ML estimates for materials that may not exist:

Formula, Space group, Method, Visible transmittance T_vis at a film thickness of 10 nm [%]
Y2Bi2O, "C2/m, monoclinic", ML-r2SCAN+rVV10, 33.6
La2Pd3Zn4Sn, P-4m2, ML-DFT (r2SCAN), 31.0
Ca2MgPd2, "P4/mbm, tetragonal", ML-DFT (r2SCAN), 42.3
Y2Ti3Ag4, "C2/m, monoclinic", ML-DFT (r2SCAN), 27.9
NbAlCoNi6Pt2, "P-6m2, hexagonal", ML-DFT (r2SCAN), 14.6
CuNiPd5W, "Cmcm, orthorhombic", ML-DFT (r2SCAN), 12.6
SrPtPd4, Cmcm, ML-DFT (r2SCAN), 26.8
Y3ONi2Zn2Sn, "Cm, monoclinic", ML-DFT (r2SCAN), 29.9
NdPt5Si, "P4/mmm, tetragonal", ML-DFT (r2SCAN), 14.8
Ta2Cr3N, "P6_3/mmc, hexagonal", ML-DFT (r2SCAN), 13.0
SrIrZn2Ga, "P4/mmm, tetragonal", ML-DFT (r2SCAN), 35.2
MnCuAuZn, "F-43m, cubic", ML-DFT (r2SCAN), 54.3